NiSb2 on Si(111) / ML-r²SCAN with HSE06 band edges (remark: this method failed a lab check) / n-type Schottky barrier height: 0.63 eV
AsOF (Cc) / ML-r²SCAN and r²SCAN+rVV10 / high-frequency relative permittivity: 2.87
junction between CdSSe (Se content 31.25%) and In0.5625Ga0.4375As0.5625Sb0.4375 on ZnTe(110) / ML-HSE06 + SOC (remark: this method failed a lab check) / CBM of In0.5625Ga0.4375As0.5625Sb0.4375 relative to CdS0.6875Se0.3125: 0.08 eV
WNi4 on α-Ga2O3(0001) / ML-r2SCAN / interfacial energy γ: 2.14 J m-2